According to ML-r²SCAN, Sr8Pd2Hf (C2/m) has an imaginary dielectric function ε$_{2}$ (interband only) at 1 eV of 27.6.
According to ML-r²SCAN, rhombohedral La$_{3}$MgCu$_{4}$ (#166) has an imaginary dielectric function ε$_{2}$ (interband only) at 1 eV of 36.3.
According to ML-r²SCAN, cubic CaRhSiIn (#216) has an imaginary dielectric function ε$_{2}$ (interband only) at 1 eV of 23.3.
According to ML-r²SCAN, orthorhombic La$_{8}$In$_{2}$Ga$_{6}$Sn$_{3}$ (#71) has an imaginary dielectric function ε$_{2}$ (interband only) at 1 eV of 26.7.
At the ML-r²SCAN level, TiV2W5 (I4/mmm) shows an imaginary dielectric function ε$_{2}$ (interband only) at 1 eV of 24.8.
According to ML-r²SCAN, tetragonal TiTaNbRu (#99) has an imaginary dielectric function ε$_{2}$ (interband only) at 1 eV of 36.9.
At the ML-r²SCAN level, tetragonal Pt$_{2}$AuAl$_{2}$ (#127) shows an imaginary dielectric function ε$_{2}$ (interband only) at 1 eV of 26.3.
At the ML-r²SCAN level, tetragonal Sc$_{4}$ZrMn$_{5}$ (#123) shows an imaginary dielectric function ε$_{2}$ (interband only) at 1 eV of 23.1.
At the ML-r²SCAN level, tetragonal NbAg$_{12}$Zn$_{3}$ (#123) shows an imaginary dielectric function ε$_{2}$ (interband only) at 1 eV of 53.3.
According to ML-r²SCAN, tetragonal Ca$_{2}$V$_{2}$Ag$_{4}$Te$_{5}$Se$_{8}$ (#99) has an imaginary dielectric function ε$_{2}$ (interband only) at 1 eV of 9.7.
According to ML-r²SCAN, monoclinic Pd$_{2}$Ag$_{5}$Zn$_{4}$ (#10) has an imaginary dielectric function ε$_{2}$ (interband only) at 1 eV of 32.0.
According to ML-r²SCAN, rhombohedral LaMn$_{4}$P$_{12}$ (#160) has an imaginary dielectric function ε$_{2}$ (interband only) at 1 eV of 8.6.
According to ML-r2SCAN+rVV10, tetragonal Rh$_{5}$As$_{2}$ (#123) has an imaginary dielectric function ε$_{2}$ (interband only) at 1 eV of 36.7.
At the ML-r²SCAN level, monoclinic Cu$_{5}$Ge$_{2}$Sn$_{4}$ (#10) shows an imaginary dielectric function ε$_{2}$ (interband only) at 1 eV of 62.
According to ML-r²SCAN, hexagonal Hf$_{3}$Co$_{2}$Ga$_{4}$ (#174) has an imaginary dielectric function ε$_{2}$ (interband only) at 1 eV of 29.9.
At the ML-r²SCAN level, orthorhombic Ti$_{4}$IrCu (#65) shows an imaginary dielectric function ε$_{2}$ (interband only) at 1 eV of 43.3.
At the ML-r²SCAN level, orthorhombic Y$_{2}$SiPdAs$_{2}$ (#72) shows an imaginary dielectric function ε$_{2}$ (interband only) at 1 eV of 16.2.
According to ML-r²SCAN, La3Ni2In3 (C2/m) has an imaginary dielectric function ε$_{2}$ (interband only) at 1 eV of 35.1.
At the ML-r²SCAN level, tetragonal ZrNbGa$_{4}$ (#140) shows an imaginary dielectric function ε$_{2}$ (interband only) at 1 eV of 32.1.
At the ML-r²SCAN level, Cu2GeSn (P4/mmm) shows an imaginary dielectric function ε$_{2}$ (interband only) at 1 eV of 34.4.
According to ML-r²SCAN, orthorhombic La$_{4}$Ni$_{3}$Pt (#25) has an imaginary dielectric function ε$_{2}$ (interband only) at 1 eV of 20.8.
At the ML-r²SCAN level, trigonal Rb$_{4}$CaP (#164) shows an imaginary dielectric function ε$_{2}$ (interband only) at 1 eV of 3.36.
According to ML-r2SCAN+rVV10, Y3ZnN3 (Cmmm) has an imaginary dielectric function ε$_{2}$ (interband only) at 1 eV of 8.5.
At the ML-r²SCAN level, Pt2SeO6 (P42/mnm) shows an imaginary dielectric function ε$_{2}$ (interband only) at 1 eV of 9.1.
According to ML-r²SCAN, triclinic Cr$_{2}$CuPd$_{7}$Au$_{2}$ (#2) has an imaginary dielectric function ε$_{2}$ (interband only) at 1 eV of 49.6.
According to ML-r²SCAN, PtRhSe2 (Amm2) has an imaginary dielectric function ε$_{2}$ (interband only) at 1 eV of 15.5.
At the ML-r²SCAN level, tetragonal Sr$_{2}$Ca$_{2}$Ag$_{2}$Au$_{27}$ (#123) shows an imaginary dielectric function ε$_{2}$ (interband only) at 1 eV of 34.7.
At the ML-r²SCAN level, Ca4La2Ga6GePtRh4 (P2/m) shows an imaginary dielectric function ε$_{2}$ (interband only) at 1 eV of 32.6.
At the ML-r²SCAN level, Y6C2La2S (C2/m) shows an imaginary dielectric function ε$_{2}$ (interband only) at 1 eV of 20.9.
At the ML-r²SCAN level, orthorhombic Sc$_{3}$Zn$_{9}$Al$_{2}$ (#71) shows an imaginary dielectric function ε$_{2}$ (interband only) at 1 eV of 38.5.
According to ML-r²SCAN, tetragonal BaPtGeSi$_{2}$ (#107) has an imaginary dielectric function ε$_{2}$ (interband only) at 1 eV of 33.0.
At the ML-r²SCAN level, monoclinic Sr$_{2}$Au$_{6}$InGa (#12) shows an imaginary dielectric function ε$_{2}$ (interband only) at 1 eV of 39.2.